Estimates, from a fitted model

For each compound: ML-estimated band gap [electronvolts]; ML-estimated volume per atom [Å³]; ML-estimated highest phonon frequency [cm⁻¹]; ML-estimated hardness [GPa]; ML-estimated bulk modulus B [GPa]
K3PS3 3.5 28.2 501 0.84 17.8
P2Ga 1.3 18.94 443 8.0 71
Ge6O 0.9 20.5 499 5.1 63
SbAsPt (Cc, #9) 0.23 20.0 250 8.6 174
InHg4As5.29Br0.71 0.65 25.8 239 1.82 50
GaP0.54Sb0.46 1.5 23.7 359 6.7 74
Ag2Ti3O7 2.8 12.04 783 6.6 139
Zn0.4Hg0.6S 1.5 22.8 344 1.20 63